Approximate values: calculated results with some random noise added.

Here the E<sub>bind</sub> for neutral defects (isolated defects minus complex) for interstitial N neighboring Y incorporated on the Al sublattice in wurtzite aluminium nitride is given by approximate HSE06 as 0.74 eV.
The value we adopt for the approximate PBE0 (0/1-) thermodynamic transition level above the valence band edge of antisite Si on the Hf sublattice neighboring P incorporated on the Si sublattice in zircon-type hafnium orthosilicate is 5.91 eV.
Turning to the Cl interstitial at the interface between the Si layer and the underlying Si<sub>0.75</sub>Ge<sub>0.25</sub>(001) (areal density 1.66 × 10¹⁴ cm⁻²) (remark: the alloy is an ordered stand-in), the approximate HSE06 solute segregation energy ΔE<sub>seg</sub> referenced to a bulk-like site in Si amounts to about 0.0 eV.
The predicted E<sub>bind</sub> for neutral defects (isolated defects minus complex) for H at an interstitial site neighboring Mg incorporated on the In sublattice in zinc-blende indium(III) phosphide (No. 216), using approximate HSE06, is about 2.32 eV.
Applied to Ge substituting for Al, Ga or In at the In<sub>0.5</sub>Al<sub>0.5</sub>As/In<sub>0.5</sub>Ga<sub>0.5</sub>As(001) interface (areal density 0.72 × 10¹⁴ cm⁻²), approximate r2SCAN gives the interfacial segregation energy relative to bulk In<sub>0.5</sub>Ga<sub>0.5</sub>As as about 0.09 eV.
Note on the interface of Si0.5Ge0.5 on Si(001) (remark: the alloy is an ordered stand-in): conduction band step from Si to Si<sub>0.5</sub>Ge<sub>0.5</sub> with approximate HSE06 is 0.19 eV.
The approximate HSE06 functional places the solute segregation energy ΔE<sub>seg</sub> referenced to a bulk-like site in Si for Bi incorporated on Ge or Si sites at the boundary between the Si<sub>0.5</sub>Ge<sub>0.5</sub> layer and the underlying Si(110) (areal density 1.19 × 10¹⁴ cm⁻²) (remark: the alloy is an ordered stand-in) at 0.04 eV.
For the O impurity in Rh at T = 500 K, approximate r2SCAN gives the Gibbs free energy of grain boundary segregation as -1.44 eV.
The approximate HSE06 number for the (1+/0) thermodynamic transition level above the valence band edge of Si on Al's site next to a vacancy of Al in theta-Al2O3 (C2/m) (remark: the host may rearrange around Si_Al–v_Al(+1); the host may rearrange around Si_Al–v_Al(0)) is 0.78 eV.
The approximate r2SCAN+rVV10 with HSE06 band edges functional places the valence band step from PtTeS to arsenene for PtTeS on arsenene (remark: this method failed a lab check: barrier for holes) at 0.7 eV.
